Formula, Symmetry, Method, Compression modulus [GPa]
Hf8In7Ag23O38, P21, ML-DFT (r2SCAN), 127
Ga3RhAl4, P4/mmm, ML-DFT (r2SCAN), 98
Nb6Ga3Sb5P2Ir8, "P21, No. 4", ML-DFT (r2SCAN), 186
IrSr3, "R-3m, No. 166", ML-DFT (r2SCAN), 19.1